Crystal  Symmetry  Functional  Shear modulus [GPa]
HoLiTe₂  I4₁/amd, no. 141  ML-r2SCAN  24.6